These calculated values have been blurred a little, so none is exact

- zinc-blende GaAs (space group F-43m), Ga on As's site next to Zn on Ga's site: approximate HSE06 binding energy (positive if they attract) (Fermi level at the valence band's top) 1.21 eV